Estimated by a model fitted to DFT

I4/mcm Cr5B3(101) on P4/nmm LaCuOS(001) by ML-predicted r2SCAN+rVV10 (remark: this method failed a lab check: work of separation) -> work of separation 2.81 J/m²